Estimates, from a fitted model

Columns: ML-estimated melting point [K]; ML-estimated thermal conductivity λ [W/(cm K)]
nickel aluminum sulfide (Ni$_{3}$Al$_{2}$S$_{2}$): 1200 0.141
potassium bismuth chloride (K$_{3}$BiCl$_{6}$): 760 0.0059
CaDy: 1200 0.263
cesium europium chloride (Cs$_{3}$EuCl$_{6}$): 970 0.0088
Tm26Ru8Pd9: 1400 0.120
strontium tantalum titanium nitride (Sr$_{7}$TaTi$_{2}$N$_{9}$): 1800 0.0201
TeRu: 1600 0.171
AsCl$_{3}$O: 290 0.0115
Mg$_{2}$Sb$_{2}$Te$_{5}$: 990 0.0094
Sc-Pb compound ScPb$_{3}$: 950 0.223
tin telluride (SnTe$_{2}$): 840 0.0166
Cs-Rb compound Cs$_{1.4}$Rb$_{0.6}$: 310 0.181
aluminum cobalt chloride (Al$_{2}$CoCl$_{8}$): 520 0.0127
rhodium iodide (RhI): 1100 0.142
K6BiSe6: 910 0.0061
Sr2P [P-62m]: 1500 0.0393
Ce-Mg compound CeMg$_{2}$: 1000 0.121
K9Nd3MgCl20: 930 0.0080
SeS$_{2}$ [#62]: 410 0.0226
Ir-Ru compound Ir$_{0.1}$Ru$_{0.9}$: 2500 0.80
copper vanadium fluoride (CuV$_{2}$F$_{12}$): 480 0.0155
As2Se5: 510 0.0133
europium iodide (EuI$_{3}$) [#176]: 830 0.0094
CdI3Tl: 630 0.00323